Estimates, from a fitted model

For each compound: ML-estimated fundamental band gap [eV]; ML-estimated total thermal conductivity [W m⁻¹ K⁻¹]
Ba₂.₇₆Zn₀.₂₄Er₂P₄S₁₆ (Pbcn, No. 60) 3.3 0.9
KBaLa3B14O27 6.7 3.4
Na8Zn2PFeAs4 0.79 1.6
LiH₄C₃N₃O₄ (P-1, No. 2) 5.2 2.1
Ag2HgGeS4 1.8 0.51
Zn0.08Mg0.92Se 4.1 2.4
Sc₃BiS₆Br₃ 1.7 1.3
Cs₂SnF₂Br₄ 3.2 0.52
Rb₂DyCu₃S₄ 2.1 0.9
Cd₃Ga₂Ge₃O₁₂ 3.8 3.9
Sr(YbSe₂)₂ 1.8 1.4
KBi₂Te₃Cl 0.68 0.52
CaBaZnN₂ 1.8 2.2
Gd₀.₉Eu₀.₁H₃O₃ 5.6 2.7
Na₄HgP₁.₆As₀.₄ 1.4 1.5
Bi₁.₄₂Sb₀.₅₈S₁.₇Se₁.₃ 1.0 0.67